Properties predicted by machine learning for possibly hypothetical materials (not first-principles results)

| Formula | Space group | Theory | Average electron effective mass [m_0] |
|---|---|---|---|
| Cs3AlGa2Se6 | C2/c | ML-r²SCAN+rVV10 | 0.6 |
| ThNpGa4SnI6Cl8 | P-1 | ML-r²SCAN+rVV10 | 22 |
| C20H20Cl2N2O4 | P-1 | ML-r²SCAN+rVV10 | 6 |
| BaCd2(BO3)2 | P212121 | ML-r²SCAN | 0.5 |
| N34H26O4 | P-1 | ML-r²SCAN+rVV10 | 13 |
| ZnAl2GeN4 | I-4 | ML-HSE06 with spin-orbit coupling where it matters, over all directions | 0.3 |
| Mg2AlCr3S8 | R-3m | ML-r²SCAN | 1.1 |
| calcium silver uranium oxide (Ca2Ag2UO6) | C2/m | ML-r²SCAN+rVV10 | 25 |
| CoCuSb2F12 | P4/nmm | ML-r²SCAN | 1.3 |
| Ag24SeS7F8 | P-1 | ML-r²SCAN | 0.3 |
| VSiGeSe3S | R-3 | ML-r²SCAN+rVV10 | 1.4 |
| copper mercury scandium telluride (CuHg2ScTe4) | Pmn21 | ML-r²SCAN+rVV10 | 0.4 |